Br3 Cs2 F1 Pd1 in No. 38 by ML-r²SCAN+rVV10 → effective mass of electrons 1.2 mₑ